Estimated by a model fitted to DFT

Task: estimate the ML-HSE06 result for the Cu_i defect and Si on the O sublattice on neighbouring sites in α-quartz SiO2 (remark: shallow levels aren't counted).
Answer: +4/+3 ionization level above the VBM 0.54 eV

Task: estimate the surrogate HSE06 result for Hf on Al's site next to I on O's site in corundum (Al2O3) (remark: shallow levels aren't counted).
Answer: +4/+3 thermodynamic level (from VBM) 0.13 eV

Q: What does ML-HSE06 give for the Al_In-S_O complex in crystalline InGaZnO4, with Ga and Zn ordered in rows (remark: shallow levels aren't counted)?
A: The +2/0 level relative to the VBM is 1.24 eV.

Q: What does ML-predicted HSE06 give for S on O's site next to interstitial vanadium (V, which isn't a vacancy) in HfO2 (space group Pca21) (remark: shallow levels aren't counted)?
A: The (3+/5+) thermodynamic transition level above the valence band edge is 1.49 eV.

Q: What does ML-predicted HSE06 give for the As_Al-Zr_Al complex in wurtzite AlN (space group P63mc) (remark: shallow levels aren't counted)?
A: The thermodynamic +3/+1 level above the valence band is 2.39 eV.

Task: estimate the estimated HSE06 result for a nearest-neighbor pair of P substituting for O and Be at a Zr site in monoclinic ZrO2 (remark: shallow levels aren't counted).
Answer: +1/-3 level relative to the VBM 3.35 eV

Task: estimate the surrogate HSE06 result for the Ni_Ga substitutional defect with C on the Ga sublattice as its nearest neighbour in wurtzite GaN (remark: shallow levels aren't counted).
Answer: transition level above valence band (+2/+1) 0.05 eV

Task: estimate the surrogate HSE06 result for a nearest-neighbor pair of a F_i interstitial and the Si vacancy in 3C-SiC (remark: shallow levels aren't counted).
Answer: (0/-1) level measured from the valence band maximum 1.74 eV